None of the values below was calculated or measured; each is a machine-learned estimate of what the named method would yield. Some random noise has been added.

ML-predicted r2SCAN | B on a host lattice site placed at the HfSn-on-Si(001) interface (remark: an idealized interface) | best-site segregation energy | about -1.1 eV
Applied to Ta2B on Si(001) with a single F interstitial at the interface (remark: an idealized interface), ML-predicted r2SCAN gives the bulk-to-interface segregation energy as -0.96 eV.
In the ML-predicted r2SCAN description of Zn at an interstitial site at the interface between V3Ge and Ge(110) (remark: an idealized interface), the best-site segregation energy is -2.4 eV.
The short answer is that the ML-predicted r2SCAN interface segregation energy (referenced to the dopant inside the semiconductor, negative if the best interface site attracts it) for an interstitial H atom at the plane of contact between Nb3Ge (A15) and Si(001) (remark: an idealized interface) is -2.1 eV.
Q: What is the ML-predicted r2SCAN segregation energy (final minus initial energy as the dopant leaves the semiconductor interior for the best interface site) for the Ag/Ge(001) interface with Li at an interstitial site (remark: an idealized interface)? A: about -0.5 eV.
